Surrogate-model predictions for possibly hypothetical materials (not first-principles results):

Pbcn Mo2C(111) on Pmn21 Ag3PSe4(010) by ML-r²SCAN+rVV10 with HSE06 band edges (remark: this method failed a lab check) → electron barrier 0.8 eV
fcc Pt(111)/trigonal SrMg2As2(0001) Schottky contact by ML-r²SCAN+rVV10 with HSE06 band edges (remark: this method failed a lab check) → electron barrier 0.8 eV